{"formula": "monolayer ZrS2 on Ta2Se", "xc": "ML-r2SCAN+rVV10 with HSE06 band edges", "remark": "this method failed a lab check", "electron injection barrier [eV]": 0.26}
{"formula": "monolayer InSe in contact with VTe2", "xc": "ML-r2SCAN+rVV10 with HSE06 band edges", "remark": "this method failed a lab check", "electron injection barrier [eV]": 0.78}